Estimates, from a fitted model

# ML-estimated in-plane lattice constant [Å]; ML-estimated compression modulus [GPa]; ML-estimated Debye temperature [K]; ML-estimated enthalpy of formation [eV/atom]; ML-estimated room-temperature thermal conductivity [W/(m K)]
MnCs₂Br₆ (Fm3̄m): 10.2, 12, 116, -1.45, 0.54
Ru₂EuC₂ (I4/mmm): 3.87, 130, 326, -0.24, 13.1
Bi₂TeCl₂ (P3̄m1): 4.80, 30, 142, -0.63, 0.75
NdPd₀.₁₀₈Ni₀.₆₁₂Bi₂.₁₄ (P4/nmm): 5.16, 73, 184, -0.66, 9.4
Sn₂Ni₅ (P4₁2₁2): 6.09, 160, 334, -0.23, 26.3
CsSb₂Ir₂ (I4/mmm): 4.39, 44, 174, -0.38, 9.2
InLa₃N₂ (P6₃/mmc): 4.19, 80, 274, -1.27, 9.8
TbPd6Ge6 (P6/mmm): 6.3, 140, 287, -0.59, 12.1
Mo0.2844Ir0.6636Al0.954B1.098 (P6222): 5.21, 230, 478, -0.54, 12.5
Sn₆GdSb₄ (I4̄2m): 8.3, 52, 203, -0.30, 8.5
Au₂GaPr (Fm3̄m): 6.6, 100, 164, -0.72, 15.2
Lu₀.₇Tb₀.₃VO₄ (I4₁/amd): 7.2, 140, 407, -3.15, 6.6
BaMnTeO6 (P42nm): 5.33, 90, 364, -2.02, 3.06
MnBaTe₂ (I4/mmm): 5.48, 32, 173, -1.27, 1.21
YSnBe (F-43m): 4.58, 79, 354, -0.58, 13.0
Sc₀.₉₄₆Mn₀.₁₅₇₄Al₈Fe₃.₇₇₆₆ (I4/mmm): 9.0, 130, 551, -0.38, 16.6